# A fitted model's guesses for known or invented materials

1. RhCu7Al6 in R-3m, neutral Cu vacancy, Cu-rich: ML-DFT (r2SCAN) formation energy 0.17 eV
2. WIrSi in Pnma, point defect V_{Si} (q = 0), at the Si-rich extreme: ML-DFT (r2SCAN) formation energy 2.60 eV
3. Ca2V2O7 in P-1, point defect v_{Ca} (q = 0), at the Ca-rich extreme: ML-DFT (r2SCAN) formation energy 10.77 eV
4. HfRu2RhIn2 in P4/mmm, point defect V_{Hf} (q = 0), at the Hf-rich extreme: ML-DFT (r2SCAN) formation energy 4.56 eV
5. Sr4Ti4N7 in P-42m, point defect V_{N} (q = 0), at the N-rich extreme: ML-DFT (PBEsol) formation energy 3.66 eV
6. Sc15Nb3N10O5 in R-3m, point defect V_{N} (q = 0), at the N-rich extreme: ML-DFT (r2SCAN) formation energy 4.08 eV
7. Ta3Ni4 in I4/mmm, point defect V_{Ni} (q = 0), at the Ni-rich extreme: ML-r²SCAN+rVV10 formation energy 2.11 eV
8. BaSrSi4O4N4 in P1, point defect V_{O} (q = 0), at the O-rich extreme: ML-DFT (r2SCAN) formation energy 5.66 eV
9. TiNb4Te2Se6 in P63/mmc, point defect V_{Te} (q = 0), at the Te-rich extreme: ML-r²SCAN+rVV10 formation energy 3.02 eV
10. Co2PbC in P63/mmc, neutral C vacancy, C-rich: ML-DFT (r2SCAN) formation energy 0.50 eV
11. Na2DyScO4 in Pnma, point defect V_{O} (q = 0), at the O-rich extreme: ML-DFT (r2SCAN) formation energy 6.93 eV
12. Sr6V3Sn4S18 in Cc, neutral S vacancy, S-rich: ML-r²SCAN+rVV10 formation energy 1.10 eV
13. Na3Ge2SiS4 in R-3m, point defect V_{S} (q = 0), at the S-rich extreme: ML-DFT (r2SCAN) formation energy 2.67 eV
14. Y5Si3 in I4/mcm, point defect V_{Y} (q = 0), at the Y-rich extreme: ML-DFT (r2SCAN) formation energy 1.59 eV
15. Ca2Al10Ru3Rh8 in Pm, point defect V_{Ru} (q = 0), at the Ru-rich extreme: ML-DFT (r2SCAN) formation energy 1.22 eV
16. Pt3Sn2 in Pnma, point defect V_{Pt} (q = 0), at the Pt-rich extreme: ML-DFT (r2SCAN) formation energy 0.63 eV
17. CaIrIn4 in Pmma, neutral Ca vacancy, Ca-rich: ML-DFT (r2SCAN) formation energy 2.44 eV
18. Zr5Si4TeOs3Ru6 in P-1, neutral Zr vacancy, Zr-rich: ML-DFT (r2SCAN) formation energy 3.89 eV
19. Nb4Hf9O18 in P-1, neutral O vacancy, O-rich: ML-DFT (r2SCAN) formation energy 5.83 eV
20. AuGaAl in R-3m, point defect V_{Al} (q = 0), at the Al-rich extreme: ML-DFT (r2SCAN) formation energy 1.58 eV
21. Y8BTeSe3S3 in R-3m, point defect V_{S} (q = 0), at the S-rich extreme: ML-r²SCAN+rVV10 formation energy 5.15 eV
22. La3In3GaB9O24 in R-3m, point defect V_{O} (q = 0), at the O-rich extreme: ML-DFT (r2SCAN) formation energy 5.57 eV
23. ErAgTe2 in Pnma, point defect V_{Te} (q = 0), at the Te-rich extreme: ML-r²SCAN+rVV10 formation energy 2.41 eV
24. RhC3Be4 in P4/mmm, point defect V_{Rh} (q = 0), at the Rh-rich extreme: ML-DFT (r2SCAN) formation energy 2.26 eV
25. Ag3Sb4O12 in Im-3, point defect V_{O} (q = 0), at the O-rich extreme: ML-DFT (r2SCAN) formation energy 1.99 eV
26. ScInN2 in P3, neutral N vacancy, N-rich: ML-DFT (r2SCAN) formation energy 1.93 eV
27. ZnBe3Se4 in P63mc, point defect V_{Se} (q = 0), at the Se-rich extreme: ML-r²SCAN+rVV10 formation energy 3.89 eV
28. GeO2 in P43212, point defect V_{O} (q = 0), at the O-rich extreme: ML-DFT (r2SCAN) formation energy 3.30 eV
29. Ba5ScS6 in C2/m, neutral S vacancy, S-rich: ML-DFT (r2SCAN) formation energy 5.15 eV
30. Hf2S in P63/mmc, neutral S vacancy, S-rich: ML-DFT (r2SCAN) formation energy 4.51 eV
31. La2Si9Ir4Pd2Pt in P-42m, neutral La vacancy, La-rich: ML-DFT (r2SCAN) formation energy 4.39 eV
32. InY3N4 in P-43m, point defect V_{N} (q = 0), at the N-rich extreme: ML-DFT (r2SCAN) formation energy 2.29 eV